Output of a DFT surrogate for real and hypothetical materials

At the ML-r2SCAN meta-GGA level, the Zn–Si antisite pair in ZnSiAsP (space group Cc) (charge: 0) shows a close anti-site pair energy of 1.12 eV. At the ML-r2SCAN meta-GGA level, Cr and N on each other's sites in Mg3CrTa3N8 (space group R-3m) (charge: 0) shows a close anti-site pair energy of 8.29 eV. According to ML-r2SCAN meta-GGA, the Ag–Ba antisite pair in Ag6Cu4Mn2Ba4O15 (space group P6_3mc) (charge: 0) has a close anti-site pair energy of 1.66 eV. At the ML-r2SCAN meta-GGA level, the Rh–Ir antisite pair in InIrRhHf (space group F-43m) (charge: 0) shows a close anti-site pair energy of -0.12 eV.